Machine-learning estimates, not calculations

| crystal | theory | remark | result |
|---|---|---|---|
| Im-3m Nb(110)/Pnma GdScO3(001) interface | ML-r2SCAN+rVV10 | this method failed a lab check: work of separation | work of separation per unit area 2.45 J/m^2 |
| Fm-3m Co2FeAl(111)/Pm-3m CoGa(110) interface | ML-r2SCAN+rVV10 | - | work of separation per unit area 3.37 J/m^2 |
| WSi2(101)–Be(0001) interface | ML-r2SCAN+rVV10 | this method has passed no lab check, and failed one on pairs that react | interface separation energy 2.84 J/m^2 |
| Fm-3m VN(100)/R32 Ni3Se2(10-11) interface | ML-r2SCAN+rVV10 | - | work of separation per unit area 1.22 J/m^2 |